Compound	Functional	Remark	ΔEv (first layer relative to the second layer) [eV]
Al0.6875Ga0.3125P0.8125Sb0.1875/AlxGa1−xAs (x = 0.4375) (substrate: Si0.75Ge0.25(110))	ML-HSE06 + SOC	this method failed a lab check	-0.17
Al0.5625Ga0.4375P0.6875Sb0.3125/ZnS1−xTex (x = 0.5625) (substrate: Si(001))	ML-HSE06 + SOC	this method failed a lab check	0.32
Si1−xGex (x = 0.3125)/GaAs (substrate: GaAs(001))	ML-HSE06 + SOC	this method failed a lab check	0.10
ZnS1−xSex (x = 0.5625)/MgS1−xSex (x = 0.5) (substrate: In0.5625Al0.4375P(001))	ML-HSE06 + SOC	this method failed a lab check	0.92
Si0.03125Ge0.96875/Si0.65625Ge0.34375 on Si(110)	ML-HSE06 + SOC	this method failed a lab check	0.68
In0.3125Al0.25Ga0.4375As0.25P0.75/GaSb1−xPx (x = 0.875) (substrate: AlP0.75Sb0.25(001))	ML-HSE06 + SOC	this method failed a lab check	-0.32
ZnO/In0.125Al0.5Ga0.375N on AlN(0001)	ML-HSE06 + SOC	this method failed a lab check	0.28
Al0.6875Ga0.3125As0.4375P0.5625/In0.6875Al0.3125As0.625P0.375 (substrate: GaAs(001))	ML-HSE06 + SOC	this method failed a lab check	-0.42
InxGa1−xP (x = 0.8125)/Al0.5625Ga0.4375As0.4375Sb0.5625 (substrate: GaSb(001))	ML-HSE06 + SOC	this method failed a lab check	-0.39
Si1−xGex (x = 0.25)/Si0.9375Ge0.03125Sn0.03125 (substrate: Si0.25Ge0.75(001))	ML-HSE06 + SOC	this method failed a lab check	0.07
GaAs0.5Sb0.5/InP on GaAs(110)	ML-HSE06 + SOC	this method failed a lab check	0.86
InxGa1−xP (x = 0.9375)/Hg0.6875Zn0.3125S0.75Se0.25 (substrate: InP(001))	ML-HSE06 + SOC	this method failed a lab check	0.16
Ge/ZnSe1−xTex (x = 0.25) (substrate: Zn0.75Cd0.25Se(001))	ML-HSE06 + SOC	this method failed a lab check	1.15
In0.25Ga0.75As0.5P0.5/AlAs (substrate: In0.1875Al0.8125As(001))	ML-HSE06 + SOC	this method failed a lab check	0.38
In0.4375Al0.5625As/AlAs on InP(001)	ML-HSE06 + SOC	this method failed a lab check	0.09
In0.625Al0.0625Ga0.3125As/AlAs1−xSbx (x = 0.625) (substrate: AlAs(001))	ML-HSE06 + SOC	this method failed a lab check	-0.20
In0.1875Ga0.8125As0.6875Sb0.3125/MgS1−xSex (x = 0.8125) (substrate: GaAs(110))	ML-HSE06 + SOC	this method failed a lab check	2.38
MgS1−xTex (x = 0.0625)/GaAs1−xPx (x = 0.125) (substrate: AlAs(001))	ML-HSE06 + SOC	this method failed a lab check	-1.78
MgS/In0.1875Al0.25Ga0.5625As0.75Sb0.25 on GaAs(001)	ML-HSE06 + SOC	this method failed a lab check	-2.49
GaSb/MgS1−xSex (x = 0.75) (substrate: Hg0.625Cd0.375S(001))	ML-HSE06 + SOC	this method failed a lab check	2.54
InxGa1−xAs (x = 0.0625)/Al0.125Ga0.875As0.25P0.75 (substrate: GaAs(110))	ML-HSE06 + SOC	this method failed a lab check	0.34
GaAs0.6875P0.25Sb0.0625/GaAs (substrate: GaAs(001))	ML-HSE06 + SOC	this method failed a lab check	0.02
MgxZn1−xO (x = 0.375)/InxAl1−xN (x = 0.375) (substrate: GaN(0001))	ML-HSE06 + SOC	this method failed a lab check	-0.29
GaAs1−xSbx (x = 0.75)/CdxMg1−xSe (x = 0.3125) (substrate: InP(001))	ML-HSE06 + SOC	this method failed a lab check	2.05